Learned estimates of DFT results for real and hypothetical materials (not calculations):

With ML-G0W0 with spin-orbit coupling, we obtain for Na2RaSe2 in R-3m a predicted VBM–CBM gap of 3.78 eV.
With ML-r2SCAN+rVV10, we obtain for orthorhombic InCdAsS in Pca2_1 a modulus of rigidity (G) of 21.3 GPa.
With ML-r2SCAN+rVV10, we obtain for orthorhombic RbAsO in Cmcm an effective mass of electrons of 0.62 m_0.
With ML-r2SCAN+rVV10, we obtain for Si3PCl in Pca21 a modulus of rigidity (G) of 20.1 GPa.
Calculations on tetragonal GaPt2MgLa (001) in I-4m2 with ML-RPBE yield a DFT (RPBE) adsorption energy for H* of -0.25 eV.
With ML-DFT-r2SCAN, we obtain for Y3B2C3 in Cmc21 a ΔE_f of -0.57 eV atom⁻¹.
Calculations on Li/Ca site exchange in cubic Li6Ca4O12Te in I-43m (charge: 0) with ML-DFT-r2SCAN yield a formation energy of a pair of neighbouring anti-site defects of 1.14 eV.
With ML-r2SCAN with hybrid band edges, we obtain for an a-Ta0.7Y0.3O2.2 gate dielectric on InGaSb2 (remark: a learned potential made the glass; this method failed a lab check) a conduction band discontinuity (barrier for electrons) of 2.33 eV.
With ML-DFT-r2SCAN, we obtain for orthorhombic Ta3PtBa4 in Pmm2 a modulus of rigidity (G) of 10.5 GPa.
With ML-r2SCAN+rVV10, we obtain for melt-quenched amorphous SiBPOx (Si:B:P = 78:16:6) (remark: a learned potential made the glass) a ΔE_f of -2.86 eV atom⁻¹.
Calculations on SrZnO2(001) deposited on Sr3P2O8(0001) with ML-r2SCAN+rVV10 (remark: this method failed a lab check) yield a work of separation per unit area of 0.90 J/m2.
Calculations on orthorhombic AlSm3O6 in Cmc2_1 with ML-DFT-HSE06 (remark: without LO-TO splitting) yield a highest optical phonon frequency at Γ of 756 cm-1.